Properties predicted by machine learning for materials that may not exist:

Calculations on TlFe₂CoF₉ (I4/mcm) with ML-r²SCAN+U yield an energy distance to the next-lowest conduction band with the same spin orientation of 0.0 eV.
With ML-r²SCAN+rVV10, we obtain for MnGa₂P₈H₈N₂₂ (P1) a fractional change in magnetic moment per fractional change in volume of 0.0.